Estimates for ideal, clean interfaces

ML-r2SCAN+rVV10 run on Pm-3m LaMg(111) on P63/mmc V2GaC(0001) finished: separation work = 2.8 J/m²
ML-r2SCAN+rVV10 run on NaBr (100) (Fm-3m)/YSF (10-10) (P6₃/mmc) finished: separation work = 0.2 J/m²
ML-r2SCAN+rVV10 run on R-3m HgIn(01-12) on I4/mmm Pt2Si(101) finished: separation work = 2 J/m²
ML-r2SCAN+rVV10 run on P63/mmc Zr(10-10) on F-43m InAs(110) (remark: this method failed a lab check: work of separation) finished: separation work = 2.7 J/m²
ML-r2SCAN+rVV10 run on WSe₂ (0001) (P6₃/mmc)/Ba₃MgNb₂O₉ (0001) (P-3m1) finished: separation work = 0.5 J/m²
ML-r2SCAN+rVV10 run on SrPd₂ (111) (Fd-3m)/AlTi₄N₃ (0001) (P6₃/mmc) finished: separation work = 2.6 J/m²
ML-r2SCAN+rVV10 run on V₂AlC (0001) (P6₃/mmc)/ZrGe₂ (021) (Cmcm) finished: separation work = 3.9 J/m²
ML-r2SCAN+rVV10 run on NdCd (110) (Pm-3m)/Ca₃BiN (110) (Pm-3m) (remark: this method failed a lab check: work of separation) finished: separation work = 1.3 J/m²
ML-r2SCAN+rVV10 run on Ir₃Si (101) (I4/mcm)/Mg (0001) (P6₃/mmc) finished: separation work = 3.5 J/m²
ML-r2SCAN+rVV10 run on HfRu (110) (Pm-3m)/GdVO₄ (100) (I4₁/amd) (remark: this method failed a lab check: work of separation) finished: separation work = 2 J/m²
ML-r2SCAN+rVV10 run on Pd₂Si (11−21) (Fe2P type)–V (110) interface (remark: this method has passed no lab check, and failed one on pairs that react) finished: ideal work of separation (W_sep) = 4.3 J/m²
ML-r2SCAN+rVV10 run on Fm-3m CaSe(100) on Ima2 Sr2In2O5(100) finished: separation work = 1.1 J/m²
ML-r2SCAN+rVV10 run on Pa (110) (I4/mmm)/MoO₂ (100) (P4₂/mnm) finished: separation work = 3.9 J/m²
ML-r2SCAN+rVV10 run on Ni₂Ge (101) (Pnma)/TiSb₂ (110) (I4/mcm) finished: separation work = 2.5 J/m²
ML-r2SCAN+rVV10 run on Pnma GeSe(100) on Cmcm InBr(010) finished: separation work = 0.4 J/m²
ML-r2SCAN+rVV10 run on Na (110) (Im-3m)/LuMg (110) (Pm-3m) finished: separation work = 0.9 J/m²
ML-r2SCAN+rVV10 run on Ta (110) (Im-3m)/TaAs₂ (20-1) (C2/m) finished: separation work = 4.6 J/m²
ML-r2SCAN+rVV10 run on P212121 ZnO2H2(001) on R-3m LiRhO2(0001) finished: separation work = 1.1 J/m²
ML-r2SCAN+rVV10 run on LaMg (100) (Pm-3m)/OsAl₂ (101) (I4/mmm) (remark: this method failed a lab check: work of separation) finished: separation work = 2.9 J/m²
ML-r2SCAN+rVV10 run on Na (100) (Im-3m)/Cu (100) (Fm-3m) finished: separation work = 1.2 J/m²
ML-r2SCAN+rVV10 run on YAg (110) (Pm-3m)/Ge₂ON₂ (110) (Cmc2₁) (remark: this method failed a lab check: work of separation) finished: separation work = 3.2 J/m²
ML-r2SCAN+rVV10 run on Pd₂B (101) (Pnnm)/HfSiO₄ (101) (I4₁/amd) (remark: this method failed a lab check: work of separation) finished: separation work = 1.2 J/m²
ML-r2SCAN+rVV10 run on MoP (10-11) (P-6m2)/BaBiO₃ (010) (C2/m) (remark: this method failed a lab check: work of separation) finished: separation work = 2.7 J/m²
ML-r2SCAN+rVV10 run on Ta₂Se (001) (P4/nmm)/BaHI (001) (P4/nmm) (remark: this method failed a lab check: work of separation) finished: separation work = 0.2 J/m²
ML-r2SCAN+rVV10 run on Im-3m Li(111) on I4/mmm WSi2(001) finished: separation work = 2.3 J/m²
ML-r2SCAN+rVV10 run on Pd₇Se₂ (10-1) (P2₁/c)/LaN (100) (Fm-3m) (remark: this method failed a lab check: work of separation) finished: separation work = 1.9 J/m²
ML-r2SCAN+rVV10 run on Ba₂HfS₄ (001) (I4/mmm)/Ca₂SiO₄ (100) (Pnma) finished: separation work = 0.9 J/m²
ML-r2SCAN+rVV10 run on CuSe₂ (101) (Pnnm)/CdSe (110) (F-43m) (remark: this method failed a lab check: work of separation) finished: separation work = 0.4 J/m²
ML-r2SCAN+rVV10 run on Al (110) (Fm-3m)/Hf₅Ge₃ (10-11) (P6₃/mcm) finished: separation work = 2.8 J/m²
ML-r2SCAN+rVV10 run on CoGa₃ (100) (P4₂/mnm)/Ti₂C (100) (Fd-3m) finished: separation work = 3.2 J/m²
ML-r2SCAN+rVV10 run on Ni₃Se₂ (01-12) (R32)/NbSi₂ (10-10) (P6₂22) finished: separation work = 2.1 J/m²
ML-r2SCAN+rVV10 run on TaN (10-11) (P-62m)/YPt₂ (110) (Fd-3m) finished: separation work = 2.9 J/m²